Surrogate-model predictions for possibly hypothetical materials

Calculations on a PtTe/3C-SiC (001) Schottky contact with ML-r²SCAN with HSE06 band edges (remark: this method failed a lab check) yield an electron barrier height of 0.52 eV.

Calculations on rhombohedral Y8P3Te4Pt in R-3m, #166 with ML-r²SCAN+rVV10 yield a modulus of elasticity in shear of 45.3 GPa.

Calculations on monoclinic CsW(PO4)2 in C2/m, #12 with ML-r²SCAN+U yield a bulk modulus B_0 of 37.4 GPa.

Calculations on Sr6Ce17Y34 in I41md with ML-r2SCAN meta-GGA (remark: without LO-TO splitting) yield a highest optical phonon frequency at Γ of 167 cm^-1.

With ML-r²SCAN+rVV10, we obtain for monoclinic germanium(II) selenide in Cc, #9 (temperature: 300) an average lattice thermal conductivity κ_L at 300 K without isotope scattering (Boltzmann transport equation, r2SCAN) of 3.6 W m⁻¹ K⁻¹.

With ML-r2SCAN meta-GGA, we obtain for tetragonal Ni5Cu2Sn in I4/mmm, #139 a predicted band-gap energy of 0.00 eV.

With ML-r2SCAN meta-GGA, we obtain for the (131) surface of Mg3Au2Cd in Cmmm a work function φ of 4.00 eV.

Calculations on orthorhombic Sc2Cr2GaN2 in Pmc2_1, #26 with ML-r2SCAN meta-GGA yield an α_V/3 at 300 K of 8.9 ×10⁻⁶ K⁻¹.